Machine-learning estimates for materials that may not exist (not first-principles results).

compound & space group & method & result \\
\hline
Tl$_{2}$MnSnSe$_{4}$ & I$\bar{4}$2m & ML-r²SCAN & estimated energy band gap 0.90 eV \\
Tm$_{3}$ScTa$_{12}$O$_{36}$(010) slab & Cm & ML-r²SCAN & γ$_{surf}$ 1.25 J m-2 \\